Rough figures, taken from calculations and perturbed at random

crystal & space group & case & method & remark & result \\
\hline
rhombohedral lanthanum aluminate & R-3c & diffusion of interstitial Co, charge state 0, unpaired electrons: 1 & approximate r²SCAN & - & migration barrier (in all three dimensions) 1.57 eV \\
rhombohedral yttrium oxyfluoride & R-3m & migration of the $\mathrm{Sn_{Y}}$–$\mathrm{Va_{Y}}$ pair, charge state -2 & approximate r²SCAN & - & migration barrier (within the (0 0 1) plane) 3.75 eV \\
ordered ferroelectric HZO & Pc & diffusion of interstitial Cu, charge state +1 & approximate HSE & - & migration barrier (along [1 0 0]) 1.66 eV \\
bulk 2H-tungsten diselenide & P6$_3$/mmc & diffusion of interstitial Cu, charge state +1 & approximate r²SCAN & - & migration barrier (within the (0 0 1) plane) 0.51 eV \\
indium phosphide & - & diffusion of interstitial C, charge state 0, unpaired electrons: 2 & approximate HSE & If the spin changes on the way, to 0 unpaired electrons, the barrier in r2SCAN could be as low as 1.05 eV; If the spin changes on the way, to 0 unpaired electrons, the barrier in HSE06 could be as low as 1.12 eV & migration barrier (in all three dimensions) 1.3 eV \\
garnet YAG & Ia-3d & diffusion of interstitial Ga, charge state +3 & approximate r²SCAN & - & migration barrier (in all three dimensions) 1.16 eV \\
zircon-type ZrSiO$_4$ & I4$_1$/amd & diffusion of interstitial Mn, charge state +3, unpaired electrons: 4 & approximate HSE & - & migration barrier (along [0 0 1]) 0.97 eV \\
rutile tin dioxide & P4$_2$/mnm & migration of the $\mathrm{W_{Sn}}$–$\mathrm{Va_{Sn}}$ pair, charge state -2 & approximate r²SCAN & - & migration barrier (along [0 0 1]) 3.89 eV \\